Surrogate-model predictions

{"formula": "sinoite (N2OSi2)", "case": "Te replacing O paired with C replacing N", "xc": "estimated HSE06", "remark": "shallow levels aren't counted", "transition level (−1/−3) above E_v [eV]": 6.45}
{"formula": "diamond cubic Si", "case": "Re on a lattice site paired with Fe on a lattice site", "xc": "surrogate HSE06", "remark": "shallow levels aren't counted", "donor level (+1/0) above E_v [eV]": 0.89}
{"formula": "monoclinic HfO2", "sg": "No. 14", "case": "Be interstitial paired with Ta replacing Hf", "xc": "ML-HSE06", "remark": "shallow levels aren't counted", "transition level (+3/+1) above E_v [eV]": 3.97}
{"formula": "monoclinic O2Zr", "sg": "No. 14", "case": "W replacing Zr paired with C replacing O", "xc": "ML-predicted HSE06", "remark": "shallow levels aren't counted", "acceptor level (0/−1) above E_v [eV]": 4}
{"formula": "zinc-blende InP", "case": "Cd replacing In paired with Ca replacing In", "xc": "ML-HSE06", "remark": "shallow levels aren't counted", "double acceptor level (−1/−2) above E_v [eV]": 0.31}
{"formula": "α-Al2O3", "case": "Mn interstitial paired with Sc replacing Al", "xc": "ML-predicted HSE06", "remark": "shallow levels aren't counted", "double donor level (+2/+1) above E_v [eV]": 3.37}
{"formula": "A-type La2O3", "case": "H interstitial paired with the Be interstitial", "xc": "ML-HSE06", "remark": "shallow levels aren't counted", "transition level (+1/−1) above E_v [eV]": 4.26}
{"formula": "ZB AsGa", "case": "P replacing Ga paired with P replacing As", "xc": "estimated HSE06", "remark": "shallow levels aren't counted", "transition level (+2/0) above E_v [eV]": 0.59}
{"formula": "rutile GeO2", "case": "Li interstitial paired with an O-site vacancy", "xc": "estimated HSE06", "remark": "shallow levels aren't counted", "transition level (+3/+1) above E_v [eV]": 2.01}
{"formula": "MgO", "sg": "Fm-3m", "case": "Hf on Mg's site next to interstitial vanadium (V, which isn't a vacancy)", "xc": "surrogate HSE06", "remark": "shallow levels aren't counted", "donor level (+1/0) above E_v [eV]": 5.64}
{"formula": "β-Ga2O3", "sg": "C2/m", "case": "Mg on Ga's site next to Sc on Ga's site", "xc": "estimated HSE06", "remark": "shallow levels aren't counted", "donor level (+1/0) above E_v [eV]": 0.45}
{"formula": "zinc-blende GeSi", "case": "Sb replacing Si paired with Bi replacing Ge, ordered alloy", "xc": "ML-HSE06", "remark": "shallow levels aren't counted", "double donor level (+2/+1) above E_v [eV]": 0.79}
{"formula": "bixbyite In2O3", "sg": "Ia-3", "case": "S on O's site next to Zn on In's site", "xc": "ML-estimated HSE06", "remark": "shallow levels aren't counted", "transition level (+3/+1) above E_v [eV]": 1.42}
{"formula": "wurtzite GaN", "sg": "P63mc", "case": "interstitial F next to interstitial N", "xc": "ML-predicted HSE06", "remark": "shallow levels aren't counted", "double acceptor level (−1/−2) above E_v [eV]": 3.03}
{"formula": "cubic O3Y2", "case": "K replacing Y paired with Ca replacing Y", "xc": "ML-estimated HSE06", "remark": "shallow levels aren't counted", "triple acceptor level (−2/−3) above E_v [eV]": 1.69}
{"formula": "CuAu-I ordered As2GaIn", "sg": "No. 115", "case": "Al replacing Ga paired with Ag replacing In, ordered alloy", "xc": "estimated HSE06", "remark": "shallow levels aren't counted", "acceptor level (0/−1) above E_v [eV]": 0.11}
{"formula": "HfO4Zr", "sg": "No. 7", "case": "P replacing O paired with Fe replacing Hf, ordered alloy", "xc": "estimated HSE06", "remark": "shallow levels aren't counted", "transition level (−3/−4) above E_v [eV]": 5.49}
{"formula": "C", "sg": "No. 227", "case": "O on a lattice site paired with In on a lattice site", "xc": "ML-predicted HSE06", "remark": "shallow levels aren't counted", "donor level (+1/0) above E_v [eV]": 1.4}
{"formula": "alpha-Ge", "case": "C interstitial paired with N on a lattice site", "xc": "ML-predicted HSE06", "remark": "shallow levels aren't counted", "acceptor level (0/−1) above E_v [eV]": 0.52}
{"formula": "4H-CSi", "case": "Mg replacing Si paired with Hf replacing Si", "xc": "surrogate HSE06", "remark": "shallow levels aren't counted", "double acceptor level (−1/−2) above E_v [eV]": 1.17}
{"formula": "wurtzite OZn", "case": "Ni interstitial paired with the N interstitial", "xc": "ML-HSE06", "remark": "shallow levels aren't counted", "double donor level (+2/+1) above E_v [eV]": 0.34}
{"formula": "2H-MoS2", "sg": "P63/mmc", "case": "Si on Mo's site next to a vacancy of S", "xc": "estimated HSE06", "remark": "shallow levels aren't counted", "double acceptor level (−1/−2) above E_v [eV]": 1}
{"formula": "InGaZnO4", "sg": "P2/m", "case": "Si on Zn's site next to interstitial O, an ordered alloy", "xc": "estimated HSE06", "remark": "shallow levels aren't counted", "transition level (+2/0) above E_v [eV]": 1.82}
{"formula": "zinc-blende GaP", "sg": "F-43m", "case": "In on Ga's site next to interstitial Ni", "xc": "ML-predicted HSE06", "remark": "shallow levels aren't counted", "donor level (+1/0) above E_v [eV]": 0.54}